Rough figures, taken from calculations and perturbed at random

At the approximate HSE06 level, a W–Zr defect pair (W_Hf–Zr_Hf) in m-hafnium(IV) oxide shows a (2+/+) charge transition level above the VBM of 2.61 eV.

According to approximate HSE06, a La–Ta defect pair (La_Hf–Ta_Hf) in ordered Hf0.5Zr0.5O2 (Pc) (ordered alloy phase) (remark: some electrons of La_Hf–Ta_Hf(-3) may be the host's own; some electrons of La_Hf–Ta_Hf(-4) may be the host's own) has a (3−/4−) charge transition level above the VBM of 4.78 eV.

At the approximate HSE06 level, a N–S defect pair (N_C–S_C) in 4H-carborundum (P6_3mc) shows a (3+/2+) charge transition level above the VBM of 2.26 eV.

At the approximate HSE06 level, an oxygen divacancy (V_O–V_O) in corundum (aluminum(III) oxide) shows a (0/−) charge transition level above the VBM of 7.4 eV.